Properties predicted by machine learning (not simulated directly).

LiMg2ReN4 in Pmn21 by ML-hybrid DFT (HSE06) → predicted band gap Eg 4.02 eV
Ti3O4F in Immm, orthorhombic by ML-hybrid DFT (HSE06) → predicted band gap Eg 0.78 eV
Li2MoO2F4·H2O in P212121 by ML-hybrid DFT (HSE06) → predicted band gap Eg 5.42 eV
In3Te4 in P-3m1 by ML-hybrid DFT (HSE06) → predicted band gap Eg 0.00 eV